To the reader: each result here is what a machine-learned model estimates the named functional would give, not a calculation or measurement. Some random noise has been added.

The ML-r2SCAN value of the segregation energy (negative when the best interface site is more stable than a site inside the semiconductor) for the Ga_Si substitutional defect at the Si(111) face beneath a layer of Ta2AlC (remark: an idealized interface) is -1.29 eV.
In the case of GaAs containing Te on the As sublattice and substitutional F on the As site as nearest neighbours, the defect binding energy (pair and separate parts all uncharged, positive means bound) from ML-HSE06 is about 0.7 eV.
In this work, the relaxed interfacial work of separation for RhSi(001) (FeSi structure) coated with W(110), with H at 0.92 monolayer coverage at the boundary (remark: this method has passed no lab check, and failed one on pairs that react) at the ML-r2SCAN+rVV10 level is about 1.7 J/m2.
In the ML-r2SCAN description of the F_i defect at the buried interface of LaGe-covered Si(001) (remark: an idealized interface), the interface segregation energy is -3.96 eV.
Within ML-HSE06, the interstitial trapping energy (energy before capture minus energy after, neutral charge states throughout) for a vacancy with four Sb on neighbouring lattice sites in Ge (Fd-3m) after capturing an extra Al atom between lattice sites comes to 2.9 eV.
The entry for a pair of adjacent defects in bulk 2H-WSe2 comprising the N_i defect and In at a site normally held by W records the ML-HSE06 pairing energy (isolated neutral defects minus neutral pair, positive if bound) as about 1.3 eV.
With exchange and correlation described by ML-HSE06, the neutral complex binding energy for the 1NN complex of a single F interstitial with the La_Si substitutional defect in SiGe (F-43m) is 1.67 eV.
The defect binding energy (pair and separate parts all uncharged, positive means bound) for the Ta interstitial paired with the Cd_Ge substitutional defect at nearest-neighbour distance in SiGe, according to ML-HSE06, is about 1.88 eV.
ML-HSE06 predicts the total binding energy (energy released on assembling the neutral cluster from isolated neutral defects) for a monovacancy with one In and three As substituted in its first shell in Si (Fd-3m) to be 6.9 eV.
The short answer is that the ML-r2SCAN relaxed work of adhesion for Al(001) bonded to molybdenum disilicide-type MoSi2(001) with 1 ML of P in between (remark: not checked against measurements) is about 1.13 J/m2.
The ML-HSE06 result for the defect-defect binding energy of the first-neighbour pair formed by C occupying one O site and interstitial vanadium in anatase TiO2 (remark: all defects neutral) is about 4.6 eV.
At the ML-HSE06 level, the binding energy (energy released when two neutral defects form a neutral pair) for substitutional Ti on the Ge site adjacent to an extra Pd atom between lattice sites in germanium is about 1.9 eV.
